an ML model of the study of adsorption in HSE06 (starting from r2SCAN+rVV10's structures) gives the ZnMo2Nb2Se8(152) surface (Imm2, #44) a HSE06 adsorption energy of H of -0.10 eV.

ML-RPBE gives the Ti2Fe3Si(0001) surface (P6_3/mmc, #194) a RPBE adsorption energy of S of -2.68 eV.

an ML model of the study of adsorption in HSE06+D4 (starting from r2SCAN's structures) predicts that the YInSn2(110) surface (P4/mmm, #123) has a chlorine adsorption energy E_ads at the HSE06-D4 level of -1.83 eV.

ML-RPBE gives the Ta2Mn4NbFe7(113) surface (P4/mmm, #123) a RPBE adsorption energy of H of -0.72 eV.

an ML model of the study of adsorption in HSE06+D4 (starting from r2SCAN's structures) predicts that the NiGaCa(0001) surface (R-3m, #166) has an oxygen adsorption energy E_ads at the HSE06-D4 level of -1.52 eV.

ML-RPBE gives the Ag2P7(401) surface (C2/m, #12) a RPBE adsorption energy of H of -0.12 eV.

ML-r2SCAN predicts that the Ga3CdO(130) surface (Cmcm, #63) has a DFT-r2SCAN adsorption energy of atomic nitrogen of 0.24 eV.

ML-BEEF-vdW, on RPBE's structures gives the ZrRhCu2(112) surface (I4/mmm, #139) a H adsorption energy (BEEF-vdW) of -0.54 eV.